Provenance: each value below was estimated by a machine-learned model emulating the named method, and none was calculated or measured. Some random noise has been added.

With exchange and correlation described by ML-HSE06, the binding energy (neutral defects, energy released on pairing) for the H_i-Al_i associate in diamond-cubic Ge is 1.9 eV.
If ML-HSE06 is used for an interstitial aluminum atom held at a single Sn4V defect in diamond cubic Si, the resulting capture energy (drop in energy on adding one neutral interstitial to the neutral cluster) is about 2.54 eV.
Our ML-r2SCAN estimate of the best-site segregation energy (interface minus semiconductor interior) for manganese at an interstitial site placed at the Pd2Ge (Fe2P type)-on-Si (111) interface (remark: an idealized interface) is -1.28 eV.
For C on S's site next to Se on S's site in 2H-WS2 (P63/mmc), we find the ML-HSE06 binding energy (positive if they attract) (between neutral defects) to be about -0.05 eV.
Note that the ML-r2SCAN relaxed work of separation for Cu (001)/V-terminated V2AlC (0001) (211 MAX type) with 4.0 carbon atoms per square nanometre between film and substrate (remark: not checked against measurements) is about 3.7 J/m².
According to ML-r2SCAN, the segregation energy (final minus initial energy as the dopant leaves the semiconductor interior for the best interface site) for one cobalt atom in an interstitial position at the interface of Ge (001) with an overlayer of Ga (α-gallium) (remark: an idealized interface) equals -1.4 eV.
The impurity-modified work of separation that ML-r2SCAN+rVV10 assigns to CuPd (110)/ZnGa2O4 (001) (spinel type) with nitrogen at 8.7 atoms per nm² between film and substrate (remark: this method failed a lab check: a work of adhesion's change between two substrates) is 0.96 J/m².
The ML-HSE06 data give the binding energy E_b (positive means attraction) for neutral defects for a pair made of a Cl substitutional and a Nb substitutional in elemental silicon (Si) as about 2.2 eV.
This section concerns magnesium on the Ge sublattice at the boundary between Ge (111) and a film of Ni2Si (remark: an idealized interface), whose interfacial segregation energy (energy at the preferred interface site, taking the semiconductor interior as zero) in ML-r2SCAN is -2.4 eV.
Estimated binding energy (positive if they attract) (between neutral defects) for the (In_W–Clᵢ) defect complex in 2H-WSe₂ (P6₃/mmc) (ML-HSE06): 0.7 eV.
In this work, the pairing energy for neutral pair from neutral constituents (positive = bound) for Cr on Be's site next to interstitial Au in wurtzite BeO (P63mc) at the ML-HSE06 level is 4.5 eV.
